Values estimated by a neural network for materials that may not exist (not first-principles results)

* interface of Hg0.25Cd0.6875Mg0.0625Te with In0.9375Al0.0625Sb, pseudomorphic on Zn0.125Cd0.875Se(001): ML-HSE06+SOC (remark: this method failed a lab check) electron barrier from the first layer into the second 0.0 eV
* interface of Ge with Si0.96875Sn0.03125, pseudomorphic on GaAs0.34P0.66(110): ML-HSE06+SOC (remark: this method failed a lab check) electron barrier from the first layer into the second -0.2 eV
* interface of In0.8125Ga0.1875P with In0.0625Al0.9375As0.25Sb0.75, pseudomorphic on InP(001): ML-HSE06+SOC (remark: this method failed a lab check) electron barrier from the first layer into the second 0.6 eV
* interface of ZnS0.375Te0.625 with In0.25Al0.75As0.625Sb0.375, pseudomorphic on In0.1875Ga0.8125As(110): ML-HSE06+SOC (remark: this method failed a lab check) electron barrier from the first layer into the second -0.2 eV
* interface of In0.125Al0.875As0.375P0.625 with In0.0625Al0.9375As0.375P0.625, pseudomorphic on AlP(001): ML-HSE06+SOC (remark: this method failed a lab check) electron barrier from the first layer into the second 0.0 eV
* interface of AlAs with AlP0.375Sb0.625, pseudomorphic on Ge(110): ML-HSE06+SOC (remark: this method failed a lab check) electron barrier from the first layer into the second -0.2 eV
* GaN/In0.125Al0.5Ga0.375N on AlN(0001): ML-HSE06+SOC (remark: this method failed a lab check) electron barrier from the first layer into the second 0.1 eV
* interface of In0.6875Ga0.3125As with GaAs0.6875Sb0.3125, pseudomorphic on InP(110): ML-HSE06+SOC (remark: this method failed a lab check) electron barrier from the first layer into the second 0.3 eV